Ni(001) on Ti-ended Ti5Si3(0001) (Mn5Si3 structure) was studied in ML-r2SCAN+rVV10 (remark: this method failed a lab check), where its ideal work of separation (W_sep) equals 4.5 J/m2.

Within ML-DFT-r2SCAN, In2Zn(H2C2O7)2·2H2O (P-1) is found to have an estimated band gap of 4.5 eV.

Within ML-HSE06 + SOC, a GaSb/GaAs heterostructure on a (001) InP substrate (remark: this method failed a lab check) is found to have a conduction band step from GaSb to GaAs of -0.6 eV.

an AlAs/Ga0.6875Al0.3125As heterostructure on a (001) Si substrate was studied in ML-HSE06 + SOC (remark: this method failed a lab check), where its conduction band step from AlAs to Al0.3125Ga0.6875As equals 0.3 eV.